Formula & Space group & Functional & Electron mass (along c) [m_e] \\
\hline
Ru2Sn2Ga4BaO13 & No. 12 & ML-r2SCAN & 1.01 \\